Machine-learning estimates, not calculations

ZnS (space group F-43m), Pt migration by the interstitial mechanism, zinc-blende, charge +2 / estimated HSE / migration barrier 1.02 eV
fluorite-type CaF2, diffusion of interstitial N, charge state 0 / ML-estimated HSE / migration barrier 0.66 eV
Si, diffusion of interstitial Ni, charge state +1 / ML-predicted r²SCAN / migration barrier 0.19 eV
monoclinic HfO2, diffusion of interstitial Cu, charge state 0 / ML-predicted r²SCAN / migration barrier 1.97 eV